Rough figures, taken from calculations and perturbed at random

{"formula": "diamond cubic silicon", "case": "nitrogen–antimony complex (N_{i}–Sb_{Si})", "xc": "approximate HSE06 hybrid DFT", "binding energy of the complex (positive means attraction) for neutral defects [eV]": 0.67}
{"formula": "monoclinic hafnium oxide", "sg": "P2_1/c", "case": "titanium–sulfur complex (Ti_{Hf}–S_{O})", "xc": "approximate HSE06 hybrid DFT", "binding energy of the complex (positive means attraction) for S_{O}^2+ + Ti_{Hf}^0 → (S_{O}–Ti_{Hf})^2+ [eV]": 0.76}
{"formula": "sapphire (alumina)", "case": "zirconium–fluorine complex (Zr_{Al}–F_{O})", "xc": "approximate HSE06 hybrid DFT", "binding energy of the complex (positive means attraction) for neutral defects [eV]": 1.32}
{"formula": "alpha-quartz silica", "case": "lithium–gallium complex (Li_{i}–Ga_{Si})", "xc": "approximate HSE06 hybrid DFT", "remark": "Ga_Si–Li_i(-2) can rearrange into a lower defect; the host may rearrange around Ga_Si–Li_i(-2); some electrons of Ga_Si–Li_i(-2) may be the host's own; Ga_Si–Li_i can rearrange into a lower defect; the host may rearrange around Li_i(-1)", "binding energy of the complex (positive means attraction) for Ga_{Si}^- + Li_{i}^- → (Ga_{Si}–Li_{i})^2- [eV]": 0.11}
{"formula": "HfZrO4", "sg": "Pc", "case": "Ta on Hf's site next to interstitial O, an ordered alloy", "xc": "approximate HSE06 hybrid DFT", "binding energy of the complex (positive means attraction) for Ta_{Hf}^+ + O_{i}^0 → (Ta_{Hf}–O_{i})^+ [eV]": 0.39}
{"formula": "wurtzite gallium nitride", "sg": "P6_3mc", "case": "nitrogen–tin complex (N_{i}–Sn_{Ga})", "xc": "approximate HSE06 hybrid DFT", "binding energy of the complex (positive means attraction) for Sn_{Ga}^+ + N_{i}^- → (Sn_{Ga}–N_{i})^0 [eV]": 0.58}
{"formula": "4H-silicon carbide", "case": "vacancy–fluorine complex (Vac_{C}–F_{C})", "xc": "approximate HSE06 hybrid DFT", "binding energy of the complex (positive means attraction) for F_{C}^+ + Vac_{C}^2- → (F_{C}–Vac_{C})^- [eV]": 2.16}